{"compound": "Ti8PbSr3F40", "space_group": "No. 8", "method": "ML-PBE0", "ε∞": 2.22}
{"compound": "ThBa2PoO6", "space_group": "No. 148", "method": "ML-HSE06, on the structure from r²SCANh", "ε∞ (HSE06)": 4.50}